B4BaSe7 in No. 31, at 300 K by ML-r²SCAN -> κ_L (isotopically pure) 3.6 W/m·K
Lu2Cu2O5 in Pna21, Cu and Lu on each other's sites, charge: 0 by ML-r²SCAN -> E_f (close antisite pair) 1.87 eV